Estimates, from a fitted model

# ML-estimated thermal conductivity [W/(m K)]; ML-estimated formation enthalpy [eV atom⁻¹]; ML-estimated bulk modulus B [GPa]
Y₃MnAu₄.₂₅Pt₀.₇₅: 2.91, -0.79, 110
VSbSc: 6.4, -0.70, 90
Sr2TiSnO6: 4.41, -3.02, 160
RbLaZnSe₃: 0.95, -1.64, 24
BiHf: 9.5, -0.44, 90
Ta₄SnO₁₂: 2.86, -2.88, 180
Zn₀.₉La₀.₁O: 6.1, -1.98, 130
PrZn₃Br₉: 0.53, -1.44, 17
Y₆Ho₁₀SiO₂₆: 3.35, -3.89, 150
BaLi2Sn3Se4S2: 0.63, -1.02, 34
Yb₀.₉₇Al₀.₀₃P (space group No. 225): 3.28, -1.43, 100
K₅NaCe₂Bi₁.₂S₄.₈O₂₄: 1.83, -2.17, 38
Gd₀.₅Y₁.₅O₃: 5.9, -3.90, 140
Cu0.68Au0.03Ag0.27InTe2: 1.60, -0.31, 41
Na₃VTe₄: 0.71, -0.68, 15
ZnSnP₀.₆As₁.₄: 2.86, -0.27, 64
BiKOSe: 0.89, -1.13, 39
TbTlS₂: 1.30, -1.67, 48
Sm₂Ni₆Ag₄S₁₁: 0.99, -0.77, 80
Al₃Cd₄Cl: 29.7, -0.22, 52
LiY₀.₉Lu₀.₁F₄ (space group No. 88): 5.1, -4.06, 80
Sr(InSe₂)₂: 1.06, -1.14, 33
MnAsLiO₄: 2.95, -1.98, 90
NaTaB₂S₆: 2.01, -0.85, 26
Fe₂Sn₃Se₈: 1.58, -0.41, 33
EuCoSb0.96As0.04: 4.96, -0.71, 56
Na₂ZrTeO₆: 3.73, -2.32, 140
Y₃Nb₃Zn₂O₁₄: 1.55, -3.12, 140
RuP₃SiS₁₁: 2.56, -0.44, 19
CeClGaN₂: 5.2, -1.49, 100
Sc₀.₈₄Yb₁.₁₆Si₂O₇: 4.53, -3.51, 160
BaNa4In2GeS8: 0.79, -1.23, 33